Surrogate-model predictions (not calculations)

cobalt ditelluride (CoTe2) (space group Pnnm) by ML-r2SCAN, quasi-harmonic to first order -> αV/3 at 300 K (r2SCAN) 13 ×10⁻⁶ K⁻¹
Mo2C(010)/SrN2O6(111) by ML-r2SCAN+rVV10 (remark: this method failed a lab check) -> interfacial work of separation 2.7 J m⁻²